Output of a DFT surrogate for known or invented materials (not simulated directly)

BaRhC2 (P4/mmm), (102) surface by ML-r²SCAN -> work function Φ 2.56 eV
La5Si4 (P1), (111) surface by ML-r²SCAN -> work function Φ 2.66 eV